Surrogate-model predictions for possibly hypothetical materials:

[ML-HSE] CrMgF₅ (C2/c): predicted band gap = 5.0 eV
[ML-r2SCAN with HSE06 band edges] film of Ca₂N on AlN(101̄0) (remark: this method failed a lab check): electron barrier = 2.7 eV